Surrogate-model predictions

Q: What does surrogate HSE06 give for Ba on Al's site next to Fe on Al's site in α-Al2O3?
A: The binding energy (positive if they attract) (between neutral defects) is 0.92 eV.

Task: estimate the ML-estimated HSE06 result for substitutional Zr on the Y sublattice beside Mo replacing an Y atom in C-type Y2O3.
Answer: neutral complex dissociation energy 0.62 eV